Learned estimates of DFT results (not simulated directly):

[ML-r2SCAN] Ru2CaO6 [R3m], Ru/Ca site exchange, charge: 0: E_f (close antisite pair) = 3.29 eV
[ML-r2SCAN] Ca16Hf15TeO48 [P1], Ca and Hf on each other's sites, charge: 0: E_f (close antisite pair) = 0.96 eV
[ML-r2SCAN+rVV10] Cu2TiP2 [P63/mmc], P/Ti site exchange, charge: 0: E_f (close antisite pair) = 4.03 eV
[ML-r2SCAN] Co2CeP2 [P4/nmm], Ce/Co site exchange, charge: 0: E_f (close antisite pair) = 5.65 eV
[ML-r2SCAN] Fe3MnP2 [Pm], Mn/P site exchange, charge: 0: E_f (close antisite pair) = 2.44 eV
[ML-r2SCAN] Ir2InZn12Al4Ti3 [R-3m], In/Ir site exchange, charge: 0: E_f (close antisite pair) = 1.83 eV
[ML-r2SCAN] Zr3SnO8 [P1], Sn/Zr site exchange, charge: 0: E_f (close antisite pair) = 0.02 eV
[ML-r2SCAN] AuIr [Pm-3m], Au/Ir site exchange, charge: 0: E_f (close antisite pair) = 0.15 eV
[ML-r2SCAN] Pt2Ag2Ni [I4/mmm], Ag/Pt site exchange, charge: 0: E_f (close antisite pair) = 0.16 eV
[ML-r2SCAN] Sn3LiBa [I4mm], Li/Sn site exchange, charge: 0: E_f (close antisite pair) = 0.40 eV
[ML-r2SCAN] CaSrSi4 [I-4m2], Ca/Sr site exchange, charge: 0: E_f (close antisite pair) = -0.01 eV
[ML-r2SCAN] Gd4SiS3 [I4/mmm], Gd/Si site exchange, charge: 0: E_f (close antisite pair) = 7.16 eV
[ML-r2SCAN] Au6Rh4Bi3Y3 [R-3], Y/Rh site exchange, charge: 0: E_f (close antisite pair) = 2.15 eV
[ML-r2SCAN] CuLu7 [Cmcm], Lu/Cu site exchange, charge: 0: E_f (close antisite pair) = 1.63 eV
[ML-r2SCAN] pyrite copper disulphide, Cu/S site exchange, charge: 0: E_f (close antisite pair) = 2.33 eV
[ML-r2SCAN] Na3FeN2 [Ibam], Fe and Na on each other's sites, charge: 0: E_f (close antisite pair) = 2.11 eV
[ML-r2SCAN] Mn6SiNi4Sb [P-3m1], Si/Mn site exchange, charge: 0: E_f (close antisite pair) = 0.74 eV
[ML-r2SCAN] InAg3Ba [P21/c], Ba/Ag site exchange, charge: 0: E_f (close antisite pair) = 1.63 eV
[ML-r2SCAN] BaNi2S4 [P21/m], Ba and Ni on each other's sites, charge: 0: E_f (close antisite pair) = 4.08 eV
[ML-r2SCAN] SnCuLuK4Se6 [Pnma], Cu/Lu site exchange, charge: 0: E_f (close antisite pair) = 1.51 eV
[ML-r2SCAN] Pd2V4C3 [P-3m1], C/Pd site exchange, charge: 0: E_f (close antisite pair) = 3.61 eV
[ML-r2SCAN] AlCo20B14 [Fm-3m], B/Co site exchange, charge: 0: E_f (close antisite pair) = 3.08 eV
[ML-r2SCAN] Ca6Rh5O15 [R32], Rh and Ca on each other's sites, charge: 0: E_f (close antisite pair) = 2.26 eV
[ML-r2SCAN] CaAlLa [I41md], Al/Ca site exchange, charge: 0: E_f (close antisite pair) = 1.33 eV
[ML-r2SCAN] V2Si [Pnma], V/Si site exchange, charge: 0: E_f (close antisite pair) = 2.94 eV
[ML-r2SCAN] Ca2BaGe3O10 [P21/m], Ba/Ca site exchange, charge: 0: E_f (close antisite pair) = 1.09 eV
[ML-r2SCAN] V3LaN6 [P21/m], V/La site exchange, charge: 0: E_f (close antisite pair) = 4.03 eV
[ML-r2SCAN] PdNi3Y4 [Pm], Pd/Y site exchange, charge: 0: E_f (close antisite pair) = 2.90 eV
[ML-r2SCAN] NiSrGe2 [Cmcm], Ge/Ni site exchange, charge: 0: E_f (close antisite pair) = 0.91 eV
[ML-r2SCAN] In2SbTe [R-3m], In/Sb site exchange, charge: 0: E_f (close antisite pair) = 0.67 eV
[ML-r2SCAN] C2S (Ca2SiO4) [Pnma], Ca/Si site exchange, charge: 0: E_f (close antisite pair) = 4.67 eV
[ML-r2SCAN] SiHfO4 [I41md], Hf/Si site exchange, charge: 0: E_f (close antisite pair) = -0.35 eV